A S-site vacancy (V(S)) in LaIrS₃ in #62 (growth conditions most conducive to defect formation) was studied in ML-r2SCAN+rVV10 with HSE06 band edges (remark: further charges may be stable), where its defect formation energy with EF halfway between the VBM and CBM equals 1.7 eV.
A Br substitutional on Te (Br(Te)) in Cu₂MgSnTe₄ in #121 (growth conditions most conducive to defect formation) was studied in ML-r2SCAN+rVV10 with HSE06 band edges (remark: further charges may be stable), where its defect formation energy with EF halfway between the VBM and CBM equals 1.1 eV.
A K substitutional on Ba (K(Ba)) in walstromite (BaCa₂Si₃O₉) (growth conditions most conducive to defect formation) was studied in ML-r2SCAN with HSE06 band edges (remark: further charges may be stable), where its defect formation energy with EF halfway between the VBM and CBM equals -0.6 eV.
Within ML-r2SCAN+rVV10 with HSE06 band edges, an In substitutional on Cd (In(Cd)) in stannite Ag₂CdSnS₄ (growth conditions most conducive to defect formation) (remark: further charges may be stable) is found to have a defect formation energy with EF halfway between the VBM and CBM of 0.3 eV.
Within ML-r2SCAN+rVV10 with HSE06 band edges, an interstitial F atom (Fᵢ) in Sr₄Sb₂O in #139 (growth conditions most conducive to defect formation) (remark: further charges may be stable) is found to have a defect formation energy with EF halfway between the VBM and CBM of 0.8 eV.
A F substitutional on O (F(O)) in Sr₃NbAs₃O₁₀ in #2 (growth conditions most conducive to defect formation) was studied in ML-r2SCAN with HSE06 band edges (remark: further charges may be stable), where its defect formation energy with EF halfway between the VBM and CBM equals 0.7 eV.
An interstitial H atom (Hᵢ) in CaF₂ (calcium difluoride) in #225 was studied in an ML model of the study of a defect (r2SCAN, against HSE06's band edges) (remark: further charges may be stable), where its formation energy of the defect with the Fermi level at mid-gap, under growth conditions that favour it equals 1.9 eV.
Within ML-r2SCAN+rVV10 with HSE06 band edges, Co on As's site in InAs in F-43m (in the growth that favours it most) (remark: further charges may be stable) is found to have a defect formation energy with EF halfway between the VBM and CBM of 2.2 eV.
Within ML-r2SCAN with HSE06 band edges, interstitial S in MgSe2 in Pa-3 (in the growth that favours it most) (remark: further charges may be stable) is found to have a defect formation energy with EF halfway between the VBM and CBM of 2.0 eV.
A Si substitutional on K (Si(K)) in KNbO₃ (potassium niobium oxide) in #2 (growth conditions most conducive to defect formation) was studied in ML-r2SCAN with HSE06 band edges (remark: further charges may be stable), where its defect formation energy with EF halfway between the VBM and CBM equals 0.2 eV.
Ge on Ti's site in Pb5GeTi4O15 in P1 (in the growth that favours it most) was studied in ML-r2SCAN with HSE06 band edges (remark: further charges may be stable), where its defect formation energy with EF halfway between the VBM and CBM equals 0.2 eV.
Within ML-r2SCAN with HSE06 band edges, Zn on Lu's site in Lu2O3 in Ia-3 (in the growth that favours it most) (remark: further charges may be stable) is found to have a defect formation energy with EF halfway between the VBM and CBM of 0.7 eV.